# Predictions of a model fitted to DFT for materials that may not exist (not calculations)

## Tb3InS6 in Pnnm
ML-HSE results
remark: 4f levels left out
estimated E_gap: 1.71 eV

## NaSiHW3Se4S5 in P3m1
ML-HSE results
estimated E_gap: 1.61 eV

## orthorhombic Sb3Se7Y in #24
ML-HSE results
estimated E_gap: 0.97 eV

## trigonal B2Nb3O12Rb3 in #157
ML-HSE results
estimated E_gap: 4.00 eV

## triclinic K2NaS5O14·5H2O in #2
ML-HSE results
estimated E_gap: 4.29 eV

## triclinic F4H28N4Si21Sn21 in #2
ML-HSE results
estimated E_gap: 0.91 eV

## monoclinic Br6H2Pu in #14
ML-HSE results
estimated E_gap: 1.89 eV

## In16SbSe7S16 in Cmm2
ML-HSEsol results
estimated E_gap: 1.40 eV

## rhombohedral BaCuO8Se2 in #148
ML-HSE results
estimated E_gap: 3.82 eV

## CdMn2S3 in Cc
ML-HSE results
estimated E_gap: 3.09 eV

## rhombohedral Al2Bi2InO9Sc in #146
ML-DD-r2SCANH with spin-orbit coupling results
estimated E_gap: 4.76 eV

## tetragonal LaLi3O4 in #139
ML-HSE results
estimated E_gap: 3.46 eV